Rough figures, taken from calculations and perturbed at random

Task: estimate the approximate HSE06 result for the nearest-neighbour pair of a single W atom replacing Hf and Lu substituting for Hf in monoclinic HfO2.
Answer: association energy for Lu_Hf(-1) + W_Hf(+2) → Lu_Hf–W_Hf(+1) 1 eV